Predictions of a model fitted to DFT for known or invented materials.

## Cd$_{2}$OS (No. 122)
ML-r2SCAN meta-GGA results
hole mass: 1.14 m_e

## Li3ZrZn2CuF13 (P-3m1)
ML-r2SCAN meta-GGA results
hole mass: 16.1 m_e

## Zr$_{3}$MgBa$_{2}$O$_{9}$ (No. 1)
ML-r²SCAN+rVV10 results
hole mass: 3.3 m_e

## Ba3MgGe2O8 (P-3m1)
ML-r2SCAN meta-GGA results
hole mass: 4.3 m_e

## CrBaN$_{2}$ (No. 14)
ML-r2SCAN meta-GGA results
hole mass: 2.20 m_e

## MgBaO$_{2}$ (No. 129)
ML-r2SCAN meta-GGA results
hole mass: 1.55 m_e

## La2Hf2O5S2 (I4/mmm)
ML-r2SCAN meta-GGA results
hole mass: 0.89 m_e

## MoLiNaCl$_{6}$ (No. 163)
ML-r²SCAN+U results
hole mass: 4.9 m_e